| Crystal | Space group | Case | Method | off-diagonal contribution to lattice thermal conductivity in percent |
|---|---|---|---|---|
| Y3GaO6 | R-3 | at 300 K | ML-r²SCAN | 6.5 |
| Gd3MgAlGe8Te14Se | P-1 | at 300 K | ML-r²SCAN | 23.4 |
| La2Al4CoO10 | P21/c, No. 14 | at T = 300 K | ML-r²SCAN+U | 25.4 |
| SrScO5P | C2/c, No. 15 | at T = 300 K | ML-r²SCAN | 20.1 |
| SnBaGeO5 | C2/c, No. 15 | at T = 300 K | ML-r²SCAN | 7.8 |
| Cs2NaGaP2 | Ibam | at 300 K | ML-r²SCAN+rVV10 | 4.9 |
| Li2SrHfO4 | I-42m | at 300 K | ML-r²SCAN | 6.4 |
| Na2GeO3 | Cmc21, No. 36 | at T = 300 K | ML-r²SCAN | 6.4 |
| ZrFeF7 | Fddd, No. 70 | at T = 300 K | ML-r²SCAN+U | 28.5 |
| NbInNi2O6 | R3, No. 146 | at T = 300 K | ML-r²SCAN+U | 3.8 |
| BaScO5As | C2/c, No. 15 | at T = 300 K | ML-r²SCAN | 14.2 |
| HfGe2O6 | Pbcn | at 300 K | ML-r²SCAN | 6.4 |
| NbSrO4 | I41/amd, No. 141 | at T = 300 K | ML-r²SCAN | 6.6 |
| CrNd2SbO6 | P21/c, No. 14 | at T = 300 K | ML-r²SCAN+U | 7.3 |
| MgCsH3 | Pm-3m, No. 221 | at T = 300 K | ML-r²SCAN | 3.0 |
| YTlNa2Br6 | R3, No. 146 | at T = 300 K | ML-r²SCAN+rVV10 | 29.5 |
| Ta3Lu3Ra4Ba2O18 | Pc, No. 7 | at T = 300 K | ML-r²SCAN | 22.8 |
| KCaBe2B2O6F | P-31c, No. 163 | at T = 300 K | ML-r²SCAN | 11.7 |
| Sc2S3 | P-1, No. 2 | at T = 300 K | ML-r²SCAN+rVV10 | 6.8 |
| CdBa2O3 | Cmc21, No. 36 | at T = 300 K | ML-r²SCAN | 9.6 |
| Na8Si3GeAs8 | Fmmm, No. 69 | at T = 300 K | ML-r²SCAN | 30.0 |
| NiSiO3 | R3c, No. 161 | at T = 300 K | ML-r²SCAN+U | 1.8 |
| Ca2GeO4 | Pbam | at 300 K | ML-r²SCAN | 6.2 |
| SrAgN | I4/m | at 300 K | ML-r²SCAN+rVV10 | 6.4 |
| TiTbLa2O6 | P21/m, No. 11 | at T = 300 K | ML-r²SCAN+U | 14.4 |
| Sr3CdSe4 | P4mm | at 300 K | ML-r²SCAN | 5.9 |
| Cu2GaCsSi2Se8 | P-1, No. 2 | at T = 300 K | ML-r²SCAN+rVV10 | 18.4 |
| CuAgSb2S4 | Cm, No. 8 | at T = 300 K | ML-r²SCAN | 20.8 |
| CrP2O6 | Cmmm | at 300 K | ML-r²SCAN+rVV10 | 3.5 |
| Pb(OH)Br | C2/m | at 300 K | ML-r²SCAN+rVV10 | 16.6 |
| ScCuS2 | R-3m, No. 166 | at T = 300 K | ML-r²SCAN+U | 2.7 |
| KCo3(SeO3)2F6 | P-3m1 | at 300 K | ML-r²SCAN+U | 24.3 |